Neural-network predictions for known or invented materials (not calculations):

Am3Al5In4P6O32 (P-3, no. 147) was studied in ML-DFT-HSE06, where its ε∞ equals 3.18.

ZrSc3VPb3O11 (Ama2, no. 40) was studied in ML-DFT-r2SCAN, where its ion-clamped dielectric constant (r²SCAN) equals 5.55.

Within ML-DFT-HSE06, Na5Ga4Ti4O16F (I-4, no. 82) is found to have an ε∞ of 2.87.

Within ML-r2SCAN0, Pt2ZrO6 (P21/c) is found to have an ε∞ of 6.31.

Ba2AcH15Ir2Os (Pm, no. 6) was studied in ML-DFT-r2SCAN, where its ion-clamped dielectric constant (r²SCAN) equals 5.02.

Within ML-r2SCAN+U and HSE06, Mn2Te3O8 (C2/c, no. 15) is found to have an ε∞ of 3.91.

Within ML-PBE0, pyrochlore Lu2Pt2O7 is found to have an ε∞ of 5.63.

Within ML-DFT-r2SCAN, HoV3O9 (P2_1/m, no. 11) is found to have an ion-clamped dielectric constant (r²SCAN) of 4.20.

Within ML-DFT-r2SCAN, CaSi7N10 (Pc, no. 7) is found to have an ε∞ of 3.96.

Within ML-DFT-r2SCAN, Na5Ca4TaAgO10 (C2/c) is found to have an ε∞ of 4.09.

Within ML-DFT-HSE06, Li5CuO2S (P4/mmm, no. 123) is found to have an ε∞ of 3.63.

Within ML-DFT-HSE06, Rb3TaSe4 (Pnma, no. 62) is found to have an ε∞ of 3.81.

Within ML-DFT-r2SCAN, Ca2ZrTiSi2O10 (P-1, no. 2) is found to have an ε∞ of 3.74.

LaCuPoO (P2_1/c, no. 14) was studied in ML-r2SCAN and r2SCAN+rVV10, where its ε∞ equals 9.8.

Cu2ZnRu(CN)6 (Fm-3m, no. 225) was studied in ML-DFT-HSE06, where its ε∞ equals 3.44.

Within ML-HSEsol, AgIn3As2Te2 (P-4m2) is found to have an ε∞ of 10.4.

Within ML-DFT-r2SCAN, Ca2La9Ga3Si2N16 (P2_1, no. 4) is found to have an ion-clamped dielectric constant (r²SCAN) of 6.99.

Rb3NaV2O7 (C2/m) was studied in ML-DFT-HSE06, where its ε∞ equals 2.74.

LiSr2SiB3O9 (P6_3/m, no. 176) was studied in ML-DFT-HSE06, where its ε∞ equals 2.76.

SrSbO(BO3) (Pnma, no. 62) was studied in ML-DFT-HSE06, where its ε∞ equals 3.35.

Cd6Te5S (Cm, no. 8) was studied in ML-DFT-r2SCAN, where its ion-clamped dielectric constant (r²SCAN) equals 7.27.

Within ML-r2SCANh, ZnFe2S4 (Ama2, no. 40) is found to have an ε∞ of 6.79.

Na2BeGeO4 (Immm, no. 71) was studied in ML-DFT-r2SCAN, where its ε∞ equals 2.70.

CdBeSn2As4 (I-4, no. 82) was studied in ML-DFT-r2SCAN, where its ion-clamped dielectric constant (r²SCAN) equals 13.2.